Learned estimates of DFT results for real and hypothetical materials

formula	space group	theory	logarithmic derivative of the magnetic moment with respect to volume
orthorhombic V₂Co₆Cu₃AgF₂₄	Cmcm	ML-r²SCAN+U	0.0